Estimates from a network trained on simulations for real and hypothetical materials

formula	space group	theory	density [g/cc]
Pd$_{6}$TiPb$_{2}$	P$\bar{6}$2m	ML-DFT-r2SCAN	11.8